| formula | space group | case | functional | result |
|---|---|---|---|---|
| rhombohedral B2O3 (boron oxide) | #167 | at 300 K | ML-r2SCAN+U | isotopically pure κ_ph 24.6 W/m·K |
| orthorhombic Ca2SiO4 (dicalcium silicate) | #62 | - | ML-r2SCAN+rVV10 | average LTC at 300 K excluding isotope scattering, from r2SCAN Boltzmann transport calculations 7.7 W/m·K |
| trigonal HgB4As4S | #156 | at 300 K | ML-r²SCAN | isotopically pure κ_ph 13.7 W/m·K |
| monoclinic Na2Mn2S3 | #15 | - | ML-r2SCAN+rVV10 | average LTC at 300 K excluding isotope scattering, from r2SCAN Boltzmann transport calculations 1.60 W/m·K |
| orthorhombic CaInAlO4 | #63 | - | ML-r²SCAN | average LTC at 300 K excluding isotope scattering, from r2SCAN Boltzmann transport calculations 14.7 W/m·K |
| CuGeF5 | Immm | at 300 K | ML-r2SCAN+U | isotopically pure κ_ph 1.71 W/m·K |
| Ge7P16Se7 | Pm | - | ML-r2SCAN+rVV10 | average LTC at 300 K excluding isotope scattering, from r2SCAN Boltzmann transport calculations 3.7 W/m·K |
| monoclinic YCuSe2 | #12 | at 300 K | ML-r²SCAN | isotopically pure κ_ph 2.45 W/m·K |
| rhombohedral Ba2YbBiO6 | #148 | at 300 K | ML-r²SCAN | isotopically pure κ_ph 1.72 W/m·K |
| cubic Ca4Sb2Se | #227 | at 300 K | ML-r2SCAN+rVV10 | isotopically pure κ_ph 2.51 W/m·K |
| monoclinic Sr3Ca3Sn4Pb4S14 | #14 | at 300 K | ML-r2SCAN+rVV10 | isotopically pure κ_ph 1.12 W/m·K |
| rhombohedral BaSrCeTiO6 | #146 | - | ML-r²SCAN | average LTC at 300 K excluding isotope scattering, from r2SCAN Boltzmann transport calculations 2.00 W/m·K |
| SnInAsS | R3m | at 300 K | ML-r2SCAN+rVV10 | isotopically pure κ_ph 10.0 W/m·K |
| monoclinic Ba2YAlO5 | #11 | - | ML-r²SCAN | average LTC at 300 K excluding isotope scattering, from r2SCAN Boltzmann transport calculations 1.96 W/m·K |
| trigonal LaY3Sc4Cu8O16 | #156 | temperature: 300 | ML-r2SCAN+rVV10 | average LTC at 300 K excluding isotope scattering, from r2SCAN Boltzmann transport calculations 5.4 W/m·K |
| orthorhombic Cr2O3 (chromia) | #71 | at 300 K | ML-r²SCAN | isotopically pure κ_ph 57 W/m·K |